Within ML-r2SCAN with HSE06 band edges, OsO2 on Si(110) (remark: this method failed a lab check) is found to have an n-type barrier height of 0.38 eV.

Within ML-r2SCAN with HSE06 band edges, the In2AsP(001)/YGa interface (remark: this method failed a lab check) is found to have an n-type barrier height of -0.28 eV.

Within ML-r2SCAN with HSE06 band edges, the 6H-SiC(0001)/Cu2Sb interface (remark: this method failed a lab check) is found to have an n-type barrier height of 1.04 eV.

Within ML-r2SCAN with HSE06 band edges, the Si(100)/EuSi2 interface, with interfacial N (remark: this method failed a lab check) is found to have an n-type barrier height of 0.53 eV.

the 3C-SiC(100)/ScP interface was studied in ML-r2SCAN with HSE06 band edges (remark: this method failed a lab check), where its n-type barrier height equals 0.34 eV.

Within ML-r2SCAN with HSE06 band edges, the Ga2AsSb(001)/AuSn interface (remark: this method failed a lab check) is found to have an n-type barrier height of 0.20 eV.

the GaP(100)/Zr2Cu interface was studied in ML-r2SCAN with HSE06 band edges (remark: this method failed a lab check), where its n-type barrier height equals 1.00 eV.

Within ML-r2SCAN with HSE06 band edges, the H-terminated diamond(111)/ScNi interface (remark: this method failed a lab check) is found to have an n-type barrier height of 3.98 eV.

the GaN(000-1)/Pt3Ga interface was studied in ML-r2SCAN with HSE06 band edges (remark: this method failed a lab check), where its n-type barrier height equals 1.48 eV.

Within ML-r2SCAN with HSE06 band edges, Fe on diamond(111) (remark: this method failed a lab check) is found to have an n-type barrier height of 4.12 eV.

the BeTe(001)/WP2 interface was studied in ML-r2SCAN with HSE06 band edges (remark: this method failed a lab check), where its n-type barrier height equals 1.88 eV.

Within ML-r2SCAN with HSE06 band edges, YIn on InP(001) (remark: this method failed a lab check) is found to have an n-type barrier height of 0.02 eV.

VCoSi on Si(110) was studied in ML-r2SCAN with HSE06 band edges (remark: this method failed a lab check), where its n-type barrier height equals 0.51 eV.

the α-Ga2O3(0001)/YPt3 interface was studied in ML-r2SCAN with HSE06 band edges (remark: this method failed a lab check), where its n-type barrier height equals 0.70 eV.

Pt3Te4 on Ge(001) was studied in ML-r2SCAN with HSE06 band edges (remark: this method failed a lab check), where its n-type barrier height equals 0.70 eV.

Within ML-r2SCAN with HSE06 band edges, the ZnSe(001)/LuSi interface (remark: this method failed a lab check) is found to have an n-type barrier height of 0.65 eV.

the SiGe(100)/OsB2 interface was studied in ML-r2SCAN with HSE06 band edges (remark: this method failed a lab check), where its n-type barrier height equals 0.70 eV.

the ZnO(000-1)/V3Sn interface was studied in ML-r2SCAN with HSE06 band edges (remark: this method failed a lab check), where its n-type barrier height equals 0.14 eV.

the Ge(111)/CaAl2 interface was studied in ML-r2SCAN with HSE06 band edges (remark: this method failed a lab check), where its n-type barrier height equals 0.48 eV.

Within ML-r2SCAN with HSE06 band edges, the BP(110)/Ni2In3 interface (remark: this method failed a lab check) is found to have an n-type barrier height of 1.35 eV.

the AlGaN2(0001)/NbSn2 interface was studied in ML-r2SCAN with HSE06 band edges (remark: this method failed a lab check), where its n-type barrier height equals 1.19 eV.

Within ML-r2SCAN with HSE06 band edges, the c-BN(001)/Ta interface (remark: this method failed a lab check) is found to have an n-type barrier height of 3.00 eV.

WSi2 on CdSe(10-10) was studied in ML-r2SCAN with HSE06 band edges (remark: this method failed a lab check), where its n-type barrier height equals -0.10 eV.

Within ML-r2SCAN with HSE06 band edges, the ZnO(0001)/AuAl2 interface (remark: this method failed a lab check) is found to have an n-type barrier height of -0.85 eV.

Within ML-r2SCAN with HSE06 band edges, the Ge(111)/TiNi2Ga interface (remark: this method failed a lab check) is found to have an n-type barrier height of 0.44 eV.

Within ML-r2SCAN with HSE06 band edges, Re2P on c-BN(110) (remark: this method failed a lab check) is found to have an n-type barrier height of 3.17 eV.

Within ML-r2SCAN with HSE06 band edges, the c-BN(001)/Rh2Sn interface (remark: this method failed a lab check) is found to have an n-type barrier height of 3.68 eV.

Pd5B2 on Si(110), with segregated F was studied in ML-r2SCAN with HSE06 band edges (remark: this method failed a lab check), where its n-type barrier height equals 0.56 eV.

Within ML-r2SCAN with HSE06 band edges, the diamond(110)/Ir2Si interface (remark: this method failed a lab check) is found to have an n-type barrier height of 4.48 eV.

the ZnO(10-10)/HfZn2 interface was studied in ML-r2SCAN with HSE06 band edges (remark: this method failed a lab check), where its n-type barrier height equals -0.35 eV.

Within ML-r2SCAN with HSE06 band edges, the Si(100)/HfZn2 interface, with interfacial La (remark: this method failed a lab check) is found to have an n-type barrier height of 0.22 eV.

the Si(100)/HfRh interface, with interfacial Al was studied in ML-r2SCAN with HSE06 band edges (remark: this method failed a lab check), where its n-type barrier height equals 0.48 eV.